Surrogate-model predictions for materials that may not exist:

ML-r²SCAN+U gives the (1 0 0) surface plane of Fe17InO24 (C2) (from the bulk band edges) an E_vac − E_VBM of 4.6 eV.

ML-r2SCAN predicts that Ti4Ta3Zn (R-3m) has a modulus of elasticity in shear of 43 GPa.

ML-r²SCAN+rVV10 predicts that zinc selenide (100)/molybdenum trioxide (100) (remark: this method failed a lab check) has a work of separation per unit area of 0.3 J/m^2.

ML-r²SCAN with HSE06 band edges gives Ta on the Lu site in LuY3O6 (C2) (remark: further charges may be stable) an E(0/-) - E_VBM of 5.2 eV.

ML-RPBE predicts that the (0 0 1) surface plane of Na8NbO6 (P-1) has a DFT-RPBE adsorption energy E_ads of C of 4.4 eV.

ML-r2SCAN predicts that Zn4Si6Mo5 (Pmma) has a mean linear CTE at 300 K of 9 10⁻⁶/K.

ML-r2SCAN gives Li3InP2 (I-42d) a CBM effective mass of 0.4 m_0.

ML-HSE06 predicts that F on O's site in Bi2(SeO3)3 (Pnma) (remark: further charges may be stable) has an E(+/0) - E_VBM of 2.4 eV.